Calculated results with some random noise added

1. monoclinic ZrO2, C-on-O substitution and the C_O substitutional defect side by side: approximate HSE06 (remark: a level of C_O–C_O may be missing) transition level below conduction band (0/-2) 0.98 eV
2. alpha-quartz SiO2, Si vacancy: approximate HSE06 (remark: the host may rearrange around v_Si(-2); v_Si(-3) may not be converged) -2/-3 level below the conduction band minimum 2.55 eV
3. alpha-Al2O3 (R-3c), Si_Al substitutional defect in the first coordination shell of an empty O lattice site: approximate HSE06 (remark: Si_Al–v_O can rearrange into a lower defect) +1/-1 thermodynamic level below the CBM 1.84 eV
4. monoclinic HfO2 (P21/c), C on O's site next to Sr on Hf's site: approximate HSE06 (remark: C_O–Sr_Hf(+4) may not be converged) energy of the +4/+2 transition below the conduction band bottom 3.34 eV
5. wurtzite AlN, first-neighbour pair formed by the Li-on-Al substitution and a single Zn atom replacing Al: approximate HSE06 E_C − ε(-2/-3) 2.98 eV